{"formula": "Ca2CoO4", "sg": "P-31m", "xc": "ML-r²SCAN+U", "hole effective mass [mₑ]": 2.70}
{"formula": "La3YV4O16", "sg": "P-43n", "xc": "ML-r²SCAN", "hole effective mass [mₑ]": 5.9}
{"formula": "Mn7V5O16", "sg": "P-1", "xc": "ML-r²SCAN+U", "hole effective mass [mₑ]": 8.5}
{"formula": "Na2S5", "sg": "P212121", "xc": "ML-r²SCAN+rVV10", "hole effective mass [mₑ]": 3.9}
{"formula": "BaCaYNbO6", "sg": "P222", "xc": "ML-r²SCAN", "hole effective mass [mₑ]": 4.0}
{"formula": "GaPO4", "sg": "Fdd2", "xc": "ML-r²SCAN", "hole effective mass [mₑ]": 10.2}
{"formula": "C16H38I2Se4O2", "sg": "P-1", "xc": "ML-r²SCAN+rVV10", "hole effective mass [mₑ]": 8.9}
{"formula": "C11H13ClN2O", "sg": "P-1", "xc": "ML-r²SCAN+rVV10", "hole effective mass [mₑ]": 8.5}
{"formula": "BaSO4", "sg": "C2/c", "xc": "ML-r²SCAN+U", "hole effective mass [mₑ]": 4.8}
{"formula": "CsSH", "sg": "P2", "xc": "ML-r²SCAN", "hole effective mass [mₑ]": 2.13}
{"formula": "Rb4Al4Zn3NiF24", "sg": "P2/m", "xc": "ML-r²SCAN", "hole effective mass [mₑ]": 22.2}
{"formula": "RaSi2P2", "sg": "P4_2mc", "xc": "ML-r²SCAN+rVV10", "hole effective mass [mₑ]": 0.47}